# Neural-network predictions for real and hypothetical materials (not first-principles results)

crystal  space group  functional  minimum unscreened plasma energy over polarizations [eV]
SrAg2In  P63/mmc  ML-r2SCAN meta-GGA  3.6
BaIrIn4  Pmma  ML-r2SCAN meta-GGA  3.0
Sc12Ge4Sb11PSe4  P2/m  ML-r2SCAN meta-GGA  1.4
Mg8Ti7Nb12Cr2Sn3  P4/mmm  ML-r2SCAN meta-GGA  1.6
ReW3S4  Pmmm  ML-r2SCAN meta-GGA  1.6
BaLa4Ga3O15  Pmmm  ML-r2SCAN meta-GGA  0.8
LaY7Zn4Ni16As12  P-4m2  ML-r2SCAN meta-GGA  1.9
SrMn6Ge6  P4/nbm  ML-r2SCAN meta-GGA  1.9